At the ML-r2SCAN with HSE06 band edges level, the InAlAs₂ (001)/CoGa₃ interface (remark: this method failed a lab check) shows a barrier height ΦBn of 0.52 eV. At the ML-r²SCAN level, La₅Ni₂Si₃ (space group Pm) shows an intrinsic resistivity at 300 K of 271 micro-ohm cm. At the ML-r2SCAN with HSE06 band edges level, carbon at the arsenic position in ordered In₀.₁₂₅Ga₀.₈₇₅As (space group F4̄3m) (remark: further charges may be stable) shows an acceptor ionization energy (0/-1) of 0.03 eV. According to ML-r²SCAN, potassium hexafluoroiridate(IV) (space group P3̄m1) has a high-frequency dielectric constant ε∞ of 2.47. According to ML-r²SCAN, nickel monoselenide (space group R3̄m) has a predicted energy band gap of 0.00 eV. At the ML-r2SCAN+rVV10 level, SrF₂ (111) with a CuZn (110) overlayer (remark: this method failed a lab check) shows an ideal work of separation of 0.40 J/m2. At the ML-r²SCAN level, La₅Zn₂Sn (112) (space group I4/mcm) shows a workfunction of 2.75 eV. According to ML-HSE, SrCuSF (102) (space group P4/nmm) (from the bulk band edges) has a valence band maximum below the vacuum level of 4.20 eV. At the ML-r²SCAN level, a neutral vacancy on the gallium sublattice in Hf₂GaGe (space group P2₁/m) (Ga-rich regime) shows an energy of formation of 2.37 eV. According to ML-r²SCAN, Li₂Hf₂IrPtAlSn (101) (space group I2₁2₁2₁) has a surface energy σ of 1.69 J/m2. According to ML-r2SCAN+D3, amorphous Sb25Si10Te35Se30 (remark: a learned potential made the glass) has a predicted bandgap without tail states of 1.33 eV. According to ML-r2SCAN+U, Fe₅Ge₃O₁₀ (space group I4/m) has a me* of 0.66 m_e. According to ML-GGA-PBEsol, GdHf₂N₃ (110) (space group I4/mmm) has a workfunction of 2.00 eV. According to ML-HSE, Sr4As2Se (space group I4mm) has a predicted energy band gap of 1.63 eV. At the ML-r²SCAN level, AgSn₈W₇O₃₂ (011̄) (space group P1) shows a surface energy σ of 0.37 J/m2. At the ML-r²SCAN level, Ca₂Pt₉Zn₈ (0001) (space group R3̄m) shows a surface energy σ of 1.30 J/m2.